## AlN (F-43m), Si on Al's site
an ML model of the study of a defect (r2SCAN, against HSE06's band edges, with one trapped carrier's self-interaction removed) results
remark: further charges may be stable
ΔEf of the defect at midgap under optimal growth conditions for its formation: -1.0 eV

## orthorhombic NaPSe₂ (Pbca), Se vacancy defect (Vac_Se), optimal growth conditions for forming the defect
ML-r2SCAN+rVV10 with HSE06 band edges results
remark: further charges may be stable
energy of defect formation with the Fermi level at the gap centre: 1.2 eV